formula & space group & system & functional & remark & result \\
\hline
orthorhombic ThNa$_{5}$F$_{9}$ & Cmc2$_{1}$ & - & ML-r2SCAN & - & predicted band gap 7.22 eV \\
cubic GeTe(100)/tetragonal Ba$_{2}$CaWO$_{6}$(101) junction & - & - & ML-r2SCAN+rVV10 & this method failed a lab check & work of separation 0.75 J/m² \\
triclinic Os$_{2}$Cr$_{2}$Rb$_{5}$Cl$_{7}$F$_{16}$($\bar{1}$11) surface & P$\bar{1}$ & - & ML-r2SCAN & - & ionization potential 6.05 eV \\
InP(001)/RuO$_{2}$ interface & - & - & ML-r2SCAN & - & interface energy -2.06 J/m² \\
tetragonal Pt$_{3}$Pd$_{3}$Cd$_{2}$Y$_{2}$La$_{2}$ & P$\bar{4}$m2 & - & ML-r2SCAN & - & formation energy -0.94 eV per atom \\
amorphous N56Ta44 oxide & - & - & ML-r2SCAN+rVV10 & a learned potential made the glass & Young's modulus 64 GPa \\
two-layer CrPSe$_{4}$ slab & - & - & ML-r2SCAN+rVV10 & this method failed a lab check & work of separation 0.266 J/m² \\
ZnO(0001)/Rh$_{2}$P interface & - & - & ML-r2SCAN with HSE06 band edges & this method failed a lab check & electron barrier -0.32 eV \\
CaMgCdSi2As6 & P-1 & - & ML-r2SCAN & - & hole mass 0.57 m_e \\
hexagonal YBaSi$_{4}$N$_{7}$ & P6$_{3}$mc & at 300 K & ML-r2SCAN & - & isotopically pure lattice thermal conductivity 10.8 W/(m K) \\
SrGa2La2O7 & R3m & - & ML-HSE06 & - & electronic permittivity 4.07 \\
amorphous As57Hf43 oxide & - & - & ML-r2SCAN+rVV10 & a learned potential made the glass & density 6.00 g/cm³ \\
In$_{0.6875}$Ga$_{0.3125}$As$_{0.5625}$P$_{0.4375}$/In$_{0.5625}$Ga$_{0.4375}$As$_{0.8125}$Sb$_{0.1875}$ interface on GaAs(001) & - & - & ML-HSE06+SOC & this method failed a lab check & electron barrier from the first layer into the second -0.07 eV \\
Y(0001) contact to 1L-phosphorene & - & - & ML-r2SCAN+rVV10 with HSE06 band edges & this method failed a lab check & electron barrier 0.70 eV \\
monoclinic Pt$_{8}$Ni$_{2}$Cd$_{2}$Sc$_{7}$ & Cm & scandium diffusing interstitially, path: the easiest & ML-r2SCAN on a learned potential's paths & - & migration barrier 0.99 eV \\
crystalline Ni3Al on amorphous SiO2 & - & - & ML-r2SCAN & a learned potential made the glass & unrelaxed work of separation 0.70 J/m² \\